Neural-network predictions for known or invented materials (not first-principles results).

Calculations on Al0.125Ga0.875Sb/Al0.875Ga0.125Sb on GaP(001) with ML-HSE06 + SOC (remark: this method failed a lab check) yield an Ev(Al₀.₁₂₅Ga₀.₈₇₅Sb) - Ev(Al₀.₈₇₅Ga₀.₁₂₅Sb) of 0.39 eV.

With ML-DD-RSH-CAM, we obtain for S at the As position in GeSi₂As₃ [C2/m] (remark: further charges may be stable) a (1+/0) CTL above the VBM of 1.19 eV.